Estimates, from a fitted model

ML-estimated band gap [electronvolts]
RbNa2AsO4 = 4.81
CrS3 = 1.09
ZnSb38O58 = 3.31
SrC0.92Si0.08N2 = 4.20
InSb4Se8 = 1.04
La5As1.8P0.2S9Cl3 = 2.95
Zr0.99Co0.01S2 = 1.84
Al0.02Ga1.98O3 = 4.97
CsMg2Nb3O10 = 3.74
SrNb2P2O11 = 3.46
BaNaB4.5N0.5O9 (P21/c) = 3.54
In0.92Ga0.08CuTe2 = 1.01
SmAlTeO6 = 4.77
BiI0.08SCl0.92 = 1.84
Zn4As3 = 0.95
Gd2Si3Mn3O12 = 4.78
AlAs4Cl4 (Pna21) = 2.37
Cs2Zn2S2.2O0.8 = 3.58
Rb2NaTiF6 = 3.09
Sr2P6Ir7 = 0.63
Nd0.9La0.1In3S6 = 1.16
Ag2AlGaS3.95O0.05 (I-4) = 2.99
GaN0.99Sb0.01 = 2.99
Cu2Mn3(SeO3)4 = 3.25
HgClO = 2.77
CuIn5S7 (P21/m) = 1.34
SrSe0.3O0.7 = 3.86
K4CuPb2Cl12 = 1.94
Cs3Nb2AsS11 = 2.01
CsIrMo2O8 (P2/c) = 1.80
Ba3AgPSe6 = 2.05
NaV2I3O13 = 2.37